{"formula": "tetragonal SrAg₂Ga₂(211) slab", "sg": "I4/mmm, No. 139", "xc": "ML-r2SCAN meta-GGA", "surface energy [J/m²]": 0.84}
{"formula": "CeMg2Al7Cr7Si9", "sg": "Cmmm", "case": "(511) surface", "xc": "ML-r2SCAN meta-GGA", "surface energy [J/m²]": 1.53}
{"formula": "monoclinic Ga₄O₅(012) slab", "sg": "Pc, No. 7", "xc": "ML-r2SCAN meta-GGA", "surface energy [J/m²]": 0.84}
{"formula": "rhombohedral LiBaBiTeO₆(0001) slab", "sg": "R3, No. 146", "xc": "ML-r²SCAN+rVV10", "surface energy [J/m²]": 0.81}
{"formula": "tetragonal Y₂MgHf(001) slab", "sg": "P4/mmm, No. 123", "xc": "ML-r2SCAN meta-GGA", "surface energy [J/m²]": 0.99}
{"formula": "rhombohedral KTlFe₄Te₈(101̄7) slab", "sg": "R3m, No. 160", "xc": "ML-DFT (PBEsol)", "surface energy [J/m²]": 0.28}
{"formula": "tetragonal Mg₃Zn₆Te₄S₅(001) slab", "sg": "I4̄2m, No. 121", "xc": "ML-r²SCAN+rVV10", "surface energy [J/m²]": 0.66}
{"formula": "Hf5Mg3ScNiRh4", "sg": "P63/mmc", "case": "(21-30) surface", "xc": "ML-r2SCAN meta-GGA", "surface energy [J/m²]": 1.72}
{"formula": "rhombohedral ScAl₂GaSb₂Te₆(011̄2) slab", "sg": "R3m, No. 160", "xc": "ML-r²SCAN+rVV10", "surface energy [J/m²]": 0.54}
{"formula": "orthorhombic MgZn₂O₃(100) slab", "sg": "Cmc2₁, No. 36", "xc": "ML-r2SCAN meta-GGA", "surface energy [J/m²]": 1.19}
{"formula": "hexagonal Lu₆MnSb₂(202̄1) slab", "sg": "P6̄2m, No. 189", "xc": "ML-r²SCAN+rVV10", "surface energy [J/m²]": 1.29}
{"formula": "Ag2HgSnTe2Se2", "sg": "C2", "case": "(110) surface", "xc": "ML-r²SCAN+rVV10", "surface energy [J/m²]": 0.36}
{"formula": "rhombohedral Fe₁₂As₅(011̄2) slab", "sg": "R32, No. 155", "xc": "ML-r²SCAN+rVV10", "surface energy [J/m²]": 1.43}
{"formula": "tetragonal MgPtGa₄(112) slab", "sg": "I4/mcm, No. 140", "xc": "ML-r²SCAN+rVV10", "surface energy [J/m²]": 1.06}
{"formula": "tetragonal CsBa₄Ge₃(411) slab", "sg": "I4/mcm, No. 140", "xc": "ML-r²SCAN+rVV10", "surface energy [J/m²]": 0.51}
{"formula": "tetragonal YbAu₂Si₂(105) slab", "sg": "I4/mmm, No. 139", "xc": "ML-r2SCAN meta-GGA", "surface energy [J/m²]": 1.04}